# Neural-network predictions for known or invented materials (not first-principles results)

With ML-r2SCAN meta-GGA, we obtain for the (011̄) facet of magnesium niobium oxide MgNb₆O₁₆ (space group #2) an ionisation energy of 7.43 eV. With ML-r2SCAN meta-GGA, we obtain for the (110) facet of cesium thallium fluoride Cs₅TlF₆ (space group #12) a γ_surf of 0.20 J/m². Calculations on the (001) facet of C₉H₁₈N₄O₅ (space group #4) (from the bulk band edges) with ML-r2SCAN meta-GGA yield an ionisation energy of 5.87 eV. With ML-r2SCAN meta-GGA, we obtain for GaSi₆P (space group #160) a valence-band hole effective mass of 0.34 m_e. Calculations on a native carbon interstitial (Cᵢ) in C₆H₁₀N₈S₂ (space group #15) with ML-HSE06 hybrid DFT (remark: further charges may be stable) yield an ε(0/1+) − Ev of 1.57 eV. Calculations on the (010) surface of TiAlNiPt2 (space group P1) with an ML model of the study of adsorption in HSE06+D4 (starting from r²SCAN's structures) yield an adsorption energy of oxygen from HSE06 with the D4 dispersion correction of -1.10 eV. With ML-RPBE, we obtain for the (101̄2) facet of Pd₂AgSn₂ intermetallic (space group #164) an E_ads(N) from RPBE of 1.78 eV. Calculations on Rh(001)/tungsten carbide-type MoC(101̄1) with ML-r²SCAN+rVV10 (remark: this method failed a lab check) yield a reversible work per unit area to separate the interface into two free surfaces of 4.94 J/m². Calculations on the In₀.₆₈₇₅Al₀.₃₁₂₅As/AlSb heterojunction on a (001) InP substrate with ML-HSE06+SOC (remark: this method failed a lab check) yield a barrier height for holes going from In₀.₆₈₇₅Al₀.₃₁₂₅As to AlSb of -0.59 eV. Calculations on the (111) facet of ZnFe₇ intermetallic (space group #225) with ML-RPBE yield an E_ads(C) from RPBE of 1.60 eV. With ML-r2SCAN meta-GGA, we obtain for Zn₂SnGeP₄ (space group #82) a total (electronic + ionic) dielectric constant of 12.5. Calculations on RhSc₅Pt₄ intermetallic (space group #12) with ML-r2SCAN meta-GGA yield a bulk modulus K of 143 GPa. Calculations on the (011) surface of Cu8Au2Ga (space group P-1) with ML-r2SCAN meta-GGA yield a WF of 4.60 eV. With ML-TASK, we obtain for TlIn9Sn2Se2S8 (space group Pa-3) an estimated E_gap of 2.01 eV. With ML-r2SCAN meta-GGA, we obtain for Cr on top of a-HfSiO₄ (remark: a learned potential made the glass; this method failed a lab check) an eWF of 4.20 eV. Calculations on the yttrium tin magnesium sulfide Y₄SnMgS₂ (space group #44) with ML-r²SCAN+rVV10 yield a ΔHf of -1.35 eV/atom. Calculations on AlAs/InP on Al0.5Ga0.5P(001) with ML-HSE06+SOC (remark: this method failed a lab check) yield a barrier height for electrons going from AlAs to InP of -0.08 eV. Calculations on the (130) facet of rhodium silicide Rh₃Si₂ (space group #43) with ML-r2SCAN meta-GGA yield a WF of 4.86 eV. With ML-r2SCAN meta-GGA, we obtain for Li5CoNi5H7Rh (space group P-3m1) a ħω_p of 3.95 eV. Calculations on P63/m Si3N4(10-10) on F-43m GaSb(110) with ML-r²SCAN+rVV10 with HSE06 band edges yield a barrier height for holes going from Si₃N₄ to GaSb of -2.02 eV. With ML-r2SCAN meta-GGA, we obtain for amorphous Ga40Lu37Zn23 oxide (remark: a learned potential made the glass) a low-frequency dielectric constant of 13.4. Calculations on the (0001) facet of Y₄Ru₂Cu intermetallic (space group #166) with ML-r2SCAN meta-GGA yield a γ_surf of 0.99 J/m². Calculations on amorphous FeZrSi (atomic ratio Fe:Zr:Si = 55:27:18) with ML-r2SCAN meta-GGA (remark: a learned potential made the glass) yield a ρ of 6.76 g/cm^3. With ML-HSE06+SOC, we obtain for the Al₀.₈₇₅Ga₀.₁₂₅As₀.₁₈₇₅P₀.₈₁₂₅/Al₀.₈₇₅Ga₀.₁₂₅As heterojunction on a (001) GaAs₀.₈₇₅P₀.₁₂₅ substrate (remark: this method failed a lab check) a barrier height for electrons going from Al₀.₈₇₅Ga₀.₁₂₅As₀.₁₈₇₅P₀.₈₁₂₅ to Al₀.₈₇₅Ga₀.₁₂₅As of 0.35 eV.